compound & method & remark & separation work [J/m²] \\
\hline
fcc Au(111) on a tetragonal K2UO4(001) substrate & ML-r²SCAN+rVV10 & this method failed a lab check & 0.47 \\
cubic ScSb(100) on a cubic TiN(100) substrate, coincidence cell 2 & ML-r²SCAN+rVV10 & this method failed a lab check & 0.93 \\
tetragonal TaP(001) on an orthorhombic Ag2SeO4(011) substrate & ML-r²SCAN+rVV10 & this method failed a lab check & 4.75 \\
orthorhombic SrCO3(101) on a cubic SrZrO3(100) substrate & ML-r²SCAN+rVV10 & this method failed a lab check & 1.13 \\
fluorite-type PtIn2(111) on a rhombohedral Ga2O3(0001) substrate & ML-r²SCAN+rVV10 & this method failed a lab check & 1.16 \\
fcc Ag(111) on a tetragonal AlGaAs2(100) [zincblende (110)] substrate & ML-r²SCAN+rVV10 & this method failed a lab check & 1.20 \\
hexagonal CdSe(0001)A on a hexagonal Al5C3N(0001) substrate & ML-r²SCAN+rVV10 & this method failed a lab check & 0.59 \\
triclinic HfZrO4(001) [baddeleyite (001)] on a cubic Ca3SnO(110) substrate & ML-r²SCAN+rVV10 & this method failed a lab check & 1.15 \\
Pna21 ZnGeN2(010) on C2/c SrGeO3(11-1), fit 2 & ML-r²SCAN+rVV10 & this method failed a lab check & 1.07 \\
hexagonal Nb5N6(0001) on a cubic Ge(111) substrate & ML-r²SCAN+rVV10 & this method failed a lab check & 2.03 \\
cubic TaC(100) on a tetragonal GeO2(100) substrate & ML-r²SCAN+rVV10 & this method failed a lab check & 1.39 \\
I-43d Y2C3(110) on Pn-3m SiC2N4(111) & ML-r²SCAN+rVV10 & this method failed a lab check & 1.89 \\
cubic ScAl3(110) on a C15 YNi2(111) substrate, coincidence cell 2 & ML-r²SCAN+rVV10 & this method failed a lab check & 3.38 \\
P4/nmm WO3(001) on I-42d CuInSe2(103) & ML-r²SCAN+rVV10 & this method failed a lab check & 0.57 \\
Ia-3 In2O3(100) on Pnma ScAlO3(100) & ML-r²SCAN+rVV10 & this method failed a lab check & 1.73 \\
tetragonal TiAlN2(001) [rock salt (100)] on a tetragonal BiOF(001) substrate & ML-r²SCAN+rVV10 & this method failed a lab check & 1.42 \\
orthorhombic InS(100) on a rock-salt InTe(111) substrate & ML-r²SCAN+rVV10 & this method failed a lab check & 0.47 \\
hexagonal MoS2(0001) on a tetragonal LaCuOS(001) substrate & ML-r²SCAN+rVV10 & this method failed a lab check & 0.72 \\
cubic CdTe(100) on an orthorhombic Mg2SiO4(100) substrate & ML-r²SCAN+rVV10 & this method failed a lab check & 0.70 \\
ilmenite-type CaSnO3(10-14) on a cubic BaF2(111) substrate & ML-r²SCAN+rVV10 & this method failed a lab check & 0.93 \\
P4/mmm Sr2Nb5O9(001) on I-42d CuAlS2(110) & ML-r²SCAN+rVV10 & this method failed a lab check & 0.96 \\
Pnma Cd2GeAs4(101) on Pnma CsPbBr3(010) & ML-r²SCAN+rVV10 & this method failed a lab check & 0.49 \\
cubic Ba3SnO(100) on an orthorhombic GeAsSe(001) substrate & ML-r²SCAN+rVV10 & this method failed a lab check & 1.30 \\
γ′-Cu3Al(001) on an orthorhombic Si2CN4(100) substrate & ML-r²SCAN+rVV10 & this method failed a lab check & 1.25 \\
hexagonal YB2(10-10) on a cubic YNiBi(110) substrate & ML-r²SCAN+rVV10 & this method failed a lab check & 3.01 \\
rock-salt KI(110) on a cubic GaAs(110) substrate, coincidence cell 2 & ML-r²SCAN+rVV10 & this method failed a lab check & 0.24 \\
tetragonal Cu2ZnSiTe4(110) on a cubic Ge(100) substrate, coincidence cell 2 & ML-r²SCAN+rVV10 & this method failed a lab check & 0.99 \\
cubic LaS(100) on a hexagonal MoS2(0001) substrate & ML-r²SCAN+rVV10 & this method failed a lab check & 0.97 \\
cubic Cs2SnCl6(110) on a tetragonal AlInAs2(100) [zincblende (110)] substrate, coincidence cell 2 & ML-r²SCAN+rVV10 & this method failed a lab check & 0.40 \\
TiO2(112) (I41/amd) on a cubic Cu3NbSe4(100) substrate & ML-r²SCAN+rVV10 & this method failed a lab check & 0.55 \\
P41212 Ti5Si4(101) on P63mc BeO(10-10) & ML-r²SCAN+rVV10 & this method failed a lab check & 1.10 \\
hexagonal TaB2(0001) on an orthorhombic Ca2Ge(001) substrate, coincidence cell 2 & ML-r²SCAN+rVV10 & this method failed a lab check & 2.40 \\